Estimates for ideal, clean interfaces

| crystal | functional | remark | result |
|---|---|---|---|
| I4/mmm TiH2(101) on P63/mmc InSe(0001) | estimated r2SCAN+rVV10 | this method failed a lab check: work of separation | interface separation energy 0.3 J/m^2 |
| Im-3m Ta(110) on P63/m Nb3Se4(11-20) | estimated r2SCAN+rVV10 | - | interface separation energy 2.29 J/m^2 |
| cubic cesium(110) on a cubic PrPt₂(110) substrate | estimated r2SCAN+rVV10 | - | interface separation energy 0.96 J/m^2 |
| Pm-3m PdCu3(111) on P-3m1 Sb2Te(0001) | estimated r2SCAN+rVV10 | - | interface separation energy 1.46 J/m^2 |
| cubic palladium(111) on a cubic Li₂AgSb(110) substrate | estimated r2SCAN+rVV10 | this method failed a lab check: work of separation | interface separation energy 2.59 J/m^2 |
| hexagonal tungsten carbide (101̄1) on a hexagonal zinc(0001) substrate | estimated r2SCAN+rVV10 | - | interface separation energy 2.8 J/m^2 |
| Pm-3m Sc3InN(100) on F-43m YNiBi(100) | estimated r2SCAN+rVV10 | this method failed a lab check: work of separation | interface separation energy 2.53 J/m^2 |
| orthorhombic YGe(111) on a tetragonal NbIr(101) substrate | estimated r2SCAN+rVV10 | - | interface separation energy 2.94 J/m^2 |
| Pm-3m Pd3Sn(111) on Fm-3m AgBr(100) | estimated r2SCAN+rVV10 | this method failed a lab check: work of separation | interface separation energy 1.05 J/m^2 |
| hexagonal ZrNi₃(0001) on a hexagonal thulium(0001) substrate | estimated r2SCAN+rVV10 | - | interface separation energy 3.68 J/m^2 |
| hexagonal YCu₅(112̄1) on a tetragonal tin(110) substrate | estimated r2SCAN+rVV10 | - | interface separation energy 2.42 J/m^2 |
| cubic actinium dihydride (110) on a cubic aluminum(111) substrate | estimated r2SCAN+rVV10 | - | interface separation energy 1.16 J/m^2 |
| P63/mmc Ru(0001) on P63/mmc Pt2B(0001) | estimated r2SCAN+rVV10 | - | interface separation energy 4.26 J/m^2 |
| Pm-3m LaZn(100) on Fm-3m AgCl(100) | estimated r2SCAN+rVV10 | this method failed a lab check: work of separation | interface separation energy 1.96 J/m^2 |
| cubic zirconia(110) on a tetragonal Th₂N₂Te(103) substrate | estimated r2SCAN+rVV10 | - | interface separation energy 1.47 J/m^2 |
| orthorhombic Pt₂Ge₃(100) on a tetragonal lutetium phosphate (100) substrate | estimated r2SCAN+rVV10 | this method failed a lab check: work of separation | interface separation energy 0.77 J/m^2 |
| Fm-3m Co2MnSn(110) on Pm-3m Ni3Si(110) | estimated r2SCAN+rVV10 | - | interface separation energy 4.21 J/m^2 |
| tetragonal titanium trialuminide (001) on a cubic rubidium germanium iodide (110) substrate | estimated r2SCAN+rVV10 | this method failed a lab check: work of separation | interface separation energy 1.17 J/m^2 |
| hexagonal dihafnium sulfide (0001) on a monoclinic strontium metaniobate (101) substrate | estimated r2SCAN+rVV10 | this method failed a lab check: work of separation | interface separation energy 2.81 J/m^2 |
| cubic ScPt(110) on a monoclinic molybdenum dioxide (100) substrate | estimated r2SCAN+rVV10 | - | interface separation energy 2.73 J/m^2 |
| cubic iridium(111) on a cubic LiTl(111) substrate | estimated r2SCAN+rVV10 | - | interface separation energy 2.73 J/m^2 |
| Fdd2 Y3Ge5(010) on Fd-3m Bi2Ir2O7(100) | estimated r2SCAN+rVV10 | - | interface separation energy 2.59 J/m^2 |
| orthorhombic silver copper sulfide (010) on a tetragonal tin(IV) fluoride (001) substrate | estimated r2SCAN+rVV10 | - | interface separation energy 0.41 J/m^2 |
| hexagonal terbium(101̄0) on a tetragonal diplatinum silicide (101) substrate | estimated r2SCAN+rVV10 | - | interface separation energy 3.8 J/m^2 |
| hexagonal ytterbium disilicide (112̄0) on an orthorhombic copper diselenide (010) substrate | estimated r2SCAN+rVV10 | - | interface separation energy 1.14 J/m^2 |
| orthorhombic calcium stannate (010) on an orthorhombic Sr₂Sn(001) substrate | estimated r2SCAN+rVV10 | - | interface separation energy 1.78 J/m^2 |
| cadmium(0001)–carbon(110) (diamond structure) interface | estimated r2SCAN+rVV10 | this method failed its lab check | work of interfacial separation per unit area 1.56 J/m^2 |
| Ti(0001) on TaN(001) (rock salt structure) | estimated r2SCAN+rVV10 | this method has passed no lab check, and failed one on pairs that react | work of interfacial separation per unit area 3.69 J/m^2 |
| hexagonal molybdenum monocarbide (101̄0) on a cubic iron(II,III) oxide (100) substrate | estimated r2SCAN+rVV10 | - | interface separation energy 3.64 J/m^2 |
| hexagonal Nb₃Se₄(101̄0) on an orthorhombic barium magnesium fluoride (010) substrate | estimated r2SCAN+rVV10 | this method failed a lab check: work of separation | interface separation energy 0.58 J/m^2 |
| platinum(001)–niobium nitride (110) (rock salt structure) interface | estimated r2SCAN+rVV10 | this method has passed no lab check, and failed one on pairs that react | work of interfacial separation per unit area 4.03 J/m^2 |
| hexagonal Pt₂B(101̄0) on a hexagonal nickel arsenide (101̄1) substrate | estimated r2SCAN+rVV10 | - | interface separation energy 2.48 J/m^2 |